{"compound": "ZnO-doped P2O5 glass (5.8 mol% ZnO)", "method": "ML-r2SCAN+rVV10", "remark": "a learned potential made the glass", "density [g/cm³]": 2.59}